* MoTa4O12 [I4/mmm]: ML-r²SCAN+U modulus of elasticity in shear 113 GPa
* a-Ge0.23Si0.61Te0.16: ML-r²SCAN+rVV10 (remark: a learned potential made the glass) formation energy per atom (E_form) 0.17 eV/atom
* amorphous Al45Si37B15P3 oxide: ML-r²SCAN+rVV10 (remark: a learned potential made the glass) formation energy per atom (E_form) -2.96 eV/atom
* Si8H18Cl2N2O2Zn [P-1]: ML-r²SCAN+rVV10 estimated band gap 4.37 eV